# Learned estimates of DFT results (not first-principles results)

We ran ML-r2SCAN on the a-ZrO2–W3Mo interface (remark: a learned potential made the glass; this method failed a lab check) and found that its effective work function is 4.02 eV.
We ran ML-r2SCAN on crystalline Sc3Zr on amorphous HfSiO4 (remark: a learned potential made the glass; this method failed a lab check) and found that its effective work function is 3.70 eV.
We ran ML-r2SCAN on the a-Al2O3–crystalline WZr interface (remark: a learned potential made the glass; this method failed a lab check) and found that its effective work function is 3.77 eV.
When Sr3Nb on amorphous ZrO2 with 4.5 O/nm² between them is calculated with ML-r2SCAN (remark: a learned potential made the glass; this method failed a lab check), the effective work function is 3.48 eV.
We ran ML-r2SCAN on the a-Al2O3–crystalline AlTc interface (remark: a learned potential made the glass; this method failed a lab check) and found that its effective work function is 4.31 eV.
We ran ML-r2SCAN on the a-HfO2–Ta3Re interface (remark: a learned potential made the glass; this method failed a lab check) and found that its effective work function is 3.76 eV.
We ran ML-r2SCAN on the a-HfO2–Pt3Co interface (remark: a learned potential made the glass; this method failed a lab check) and found that its effective work function is 5.00 eV.
We ran ML-r2SCAN on the a-HfO2–V3Al interface (remark: a learned potential made the glass; this method failed a lab check) and found that its effective work function is 3.71 eV.
When the a-HfO2–Ga3Co interface is calculated with ML-r2SCAN (remark: a learned potential made the glass; this method failed a lab check), the effective work function is 3.83 eV.
When the a-Al2O3–PtSb interface is calculated with ML-r2SCAN (remark: a learned potential made the glass; this method failed a lab check), the effective work function is 4.71 eV.
We ran ML-r2SCAN on crystalline Zr3ReN4 on amorphous Al2O3 (remark: a learned potential made the glass; this method failed a lab check) and found that its effective work function is 4.39 eV.
We ran ML-r2SCAN on the a-SiO2–Os3Zn interface (remark: a learned potential made the glass; this method failed a lab check) and found that its effective work function is 4.14 eV.
When the a-ZrO2–crystalline OsRu interface, with 2 interfacial O atoms per nm² is calculated with ML-r2SCAN (remark: a learned potential made the glass; this method failed a lab check), the effective work function is 4.78 eV.
We ran ML-r2SCAN on the a-SiO2–largely disordered Ni3Zr interface (remark: a learned potential made the glass; this method failed a lab check) and found that its effective work function is 3.80 eV.
We ran ML-r2SCAN on the a-ZrO2–crystalline Hf3VN4 interface, with 4.5 interfacial O atoms per nm² (remark: a learned potential made the glass; this method failed a lab check) and found that its effective work function is 3.99 eV.
We ran ML-r2SCAN on the a-Al2O3–CrMn interface (remark: a learned potential made the glass; this method failed a lab check) and found that its effective work function is 4.17 eV.